Properties predicted by machine learning:

crystal, symmetry, functional, shear modulus [GPa]
BiSb3O9, P21/m, ML-r²SCAN, 84